# Machine-learning estimates for known or invented materials

According to ML-r²SCAN, Li2MgGeS4 (Pmn21) has an ε∞ (r2SCAN) of 4.1.
At the ML-r²SCAN level, AgHgScF6 (P-31c) shows an optical dielectric constant of 2.7.
At the ML-HSE06, on the structure from r2SCAN+U level, CdZnO2 (I-42d) shows an optical dielectric constant ε∞ calculated with HSE06 of 4.6.
According to ML-r²SCAN, F₇GeNbS₂Tl₂ (R3) has an ε∞ (r2SCAN) of 3.4.
At the ML-r2SCANh level, CaLu₂O₄ (Pnma) shows an optical dielectric constant of 3.8.
At the ML-HSE level, high-temperature clinopyroxene CrLiO₆Si₂ shows an optical dielectric constant of 3.1.
According to ML-HSE, orthorhombic HoO₃Rh has an optical dielectric constant of 6.2.
According to ML-r2SCAN and r2SCAN+rVV10, Ag₂Cl₂₄Cs₆K₈Pd₃ (P4/mmm) has an optical dielectric constant of 3.5.
At the ML-r2SCAN and r2SCAN+rVV10 level, Lu3ScSe6 (P21/m) shows an optical dielectric constant of 7.9.
According to ML-HSE, KLiMo₄Nd₂O₁₆ (C2/c) has an optical dielectric constant of 3.7.
According to ML-r²SCAN, C18H28N2O2 (P213) has an ε∞ (r2SCAN) of 2.5.
At the ML-HSE06, on the structure from r2SCAN+U level, B₁₄Co₂Li₇O₄₅Ta₇ (P4mm) shows an optical dielectric constant of 3.5.
At the ML-r2SCAN+U+rVV10 and HSE06 level, MgNiO₂₇S₆Zn₃ (P1̄) shows an optical dielectric constant of 3.6.
At the ML-HSE level, Ba₃CaO₉TiW (P6₃mc) shows an optical dielectric constant of 3.9.
According to ML-r²SCAN, MgGa3SnP5 (C2221) has an ε∞ (r2SCAN) of 9.
According to ML-r²SCAN, NdSCl (P21/c) has an ε∞ (r2SCAN) of 5.0.